At the ML-HSE06 hybrid DFT level, Rb3LuF6 (rubidium lutetium fluoride) in C2/m shows an electronic permittivity of 1.89.
According to ML-r2SCAN meta-GGA, K2Al4C6N4O in Fddd has an electronic permittivity of 4.01.
At the ML-HSE06 hybrid DFT level, SrCa2Te3 (strontium calcium telluride) in P-3m1 shows an electronic permittivity of 5.63.
According to ML-r2SCAN and r2SCAN+rVV10, Hg3P2Se6S2 in Imm2 has an electronic permittivity of 7.61.
According to ML-r2SCAN and r2SCAN+rVV10, K3Cu2MgF9 (potassium copper magnesium fluoride) in Cmcm has an electronic permittivity of 2.45.
At the ML-r2SCAN and HSE06 level, Y3FeGaS7 (yttrium iron gallium sulfide) in Pmma shows an electronic permittivity of 6.12.
At the ML-r2SCAN meta-GGA level, Zn4HgS5 (zinc mercury sulfide) in Cmc21 shows an electronic permittivity by r2SCAN of 5.89.
At the ML-r2SCAN meta-GGA level, RbBa2Sr2Ca2H5S4 in I4/mmm shows an electronic permittivity by r2SCAN of 3.98.